Surrogate-model predictions

We ran ML-HSE06 on the Hf vacancy immediately neighbouring the Lu-on-Hf substitution in hafnon, HfSiO4 (remark: shallow levels aren't counted) and found that its transition level above valence band (0/-1) is 1.22 eV.

We ran ML-predicted HSE06 on a complex of a vacancy on the Ge sublattice and the Zn_Ge substitutional defect at nearest-neighbour separation in zinc-blende SiGe (F-43m) (an ordered alloy) (remark: shallow levels aren't counted) and found that its energy of the 0/-1 transition above the valence band top is 0.06 eV.

We ran estimated HSE06 on La on Hf's site next to interstitial Li in Hf0.5Zr0.5O2 in hafnia's polar orthorhombic form, with Hf and Zr in alternate (001) planes (remark: shallow levels aren't counted) and found that its E(0/-2) − E_VBM is 5.24 eV.

When interstitial Cu beside Ta substituting for Hf in monoclinic HfO2 is calculated with surrogate HSE06 (remark: shallow levels aren't counted), the (0/-1) level measured from the valence band maximum is 4.84 eV.

We ran estimated HSE06 on a complex of a Cl atom occupying a S site and Ta on the Zn site in zinc-blende ZnS (F-43m) (remark: shallow levels aren't counted) and found that its transition level above valence band (+2/+1) is 2.19 eV.

We ran ML-HSE06 on O at a site normally held by As and Cl occupying one As site side by side in CuAu-I ordered InGaAs2 (an ordered alloy) (remark: shallow levels aren't counted) and found that its ε(+3/+2) referenced to the valence band edge is 0.21 eV.

We ran ML-predicted HSE06 on As on Se's site next to Ge on W's site in 2H-WSe2 (P63/mmc) (remark: shallow levels aren't counted) and found that its transition level above valence band (-2/-3) is 1.32 eV.

When S at a site normally held by N paired with interstitial Cl at nearest-neighbour distance in wurtzite AlN (P63mc) is calculated with estimated HSE06 (remark: shallow levels aren't counted), the +2/+1 level relative to the VBM is 2.52 eV.

When interstitial Li next to interstitial Li in monoclinic ZrO2 is calculated with ML-predicted HSE06 (remark: shallow levels aren't counted), the position of the +2/0 level above the VBM is 4.78 eV.

We ran ML-estimated HSE06 on one Te atom in place of a host O atom in the first coordination shell of the P_Si substitutional defect in alpha-quartz SiO2 (P3221) (remark: shallow levels aren't counted) and found that its +2/+1 thermodynamic level (from VBM) is 0.46 eV.

We ran ML-estimated HSE06 on the K_i defect immediately neighbouring substitutional P on the O site in β-Ga2O3 (remark: shallow levels aren't counted) and found that its ε(+4/+2) − E_V is 1.44 eV.

When the first-neighbour pair formed by an empty Al lattice site and P at a site normally held by O in theta-Al2O3 is calculated with estimated HSE06 (remark: shallow levels aren't counted), the transition level above valence band (+3/+2) is 1.44 eV.

When the Be_Si-Te_C complex in 3C-SiC is calculated with ML-HSE06 (remark: shallow levels aren't counted), the ε(+1/0) above the valence band maximum is 0.35 eV.

When the complex formed by a vanadium interstitial defect and a Li interstitial defect in magnesia is calculated with ML-estimated hybrid DFT (HSE06) (remark: shallow levels aren't counted), the transition level above valence band (+1/0) is 6.3 eV.

We ran ML-HSE06 hybrid DFT on Te on Si's site next to interstitial vanadium (V, which isn't a vacancy) in diamond cubic Si (Fd-3m) (remark: shallow levels aren't counted) and found that its E(2+/+) - E_VBM is 0.3 eV.

We ran surrogate HSE06 on a complex of a S_Ge substitution and an O atom at an interstitial site in germanium (remark: shallow levels aren't counted) and found that its +2/+1 charge-state transition energy above the VBM is 0.28 eV.

When Si on the Y site beside C substituting for O in bixbyite Y2O3 is calculated with ML-estimated HSE06 (remark: shallow levels aren't counted), the transition level above valence band (0/-1) is 3.54 eV.

When As on the Ga site paired with K in place of one Ga atom in wurtzite GaN is calculated with ML-estimated HSE06 (remark: shallow levels aren't counted), the (+1/0) level measured from the valence band maximum is 0.74 eV.

When the Y_Zn substitutional defect adjacent to Nb on the Zn sublattice in crystalline InGaZnO4, with Ga and Zn ordered in rows is calculated with estimated HSE06 (remark: shallow levels aren't counted), the location of ε(+3/+2) above the valence band edge is 2.3 eV.

We ran surrogate HSE06 on Sb occupying one Ti site next to interstitial Li in rutile TiO2 (P42/mnm) (remark: shallow levels aren't counted) and found that its thermodynamic charge transition level (+2/+1) from the valence band is 3.06 eV.

When the 1NN complex of the S_C substitutional defect with Na at an interstitial site in cubic diamond (C) is calculated with estimated HSE06 (remark: shallow levels aren't counted), the ε(0/-1) − E_V is 4.83 eV.

When yttrium substituting for tungsten paired with the tungsten vacancy in bulk 2H-WS2 is calculated with ML-estimated HSE06 (remark: shallow levels aren't counted), the ε(-1/-2) referenced to the valence band edge is 0.77 eV.

We ran ML-estimated HSE06 on a single O interstitial next to Hf occupying one Ce site in ceria (CeO2) (remark: shallow levels aren't counted) and found that its thermodynamic +2/0 level above the valence band is 1.15 eV.

We ran ML-HSE06 on a single F interstitial directly beside the Ca_Ga substitutional defect in zinc-blende GaAs (F-43m) (remark: shallow levels aren't counted) and found that its 0/-2 ionization level above the VBM is 0.52 eV.

When Al on Ge's site next to interstitial F in quartz-type GeO2 is calculated with ML-HSE06 (remark: shallow levels aren't counted), the ε(0/-1) referenced to the valence band edge is 2.12 eV.

We ran ML-estimated HSE06 on the La_Sn-P_Sn pair in α-SnO (remark: shallow levels aren't counted) and found that its transition level above valence band (+2/0) is 0.16 eV.

When the Zr_Zn substitutional defect next to the In_Zn substitutional defect in zinc-blende ZnSe is calculated with ML-estimated HSE06 (remark: shallow levels aren't counted), the energy of the +3/+2 transition above the valence band top is 1.49 eV.

We ran ML-predicted HSE06 on interstitial Ni with the N_Te substitutional defect as its nearest neighbour in zinc-blende CdTe (F-43m) (remark: shallow levels aren't counted) and found that its transition level above valence band (+1/0) is 0.65 eV.

We ran ML-estimated HSE06 on Zn at a site normally held by In and Ca on the In sublattice side by side in bixbyite In2O3 (remark: shallow levels aren't counted) and found that its transition level above valence band (-1/-2) is 1.5 eV.

We ran ML-HSE06 on Be on Si's site next to C on Si's site in β-Si3N4 (remark: shallow levels aren't counted) and found that its 0/-1 charge-state transition energy above the VBM is 1.08 eV.